Surrogate-model predictions

Crystal  Method  Work of separation [J/m²]
Zr5Al3C (10-10) [P63/mcm]/Pd3Sn (110) [Pm-3m]  ML-estimated r²SCAN+rVV10  3.85
F-43m BeTe(110) on R-3m SmSI(0001)  ML-estimated r²SCAN+rVV10  0.17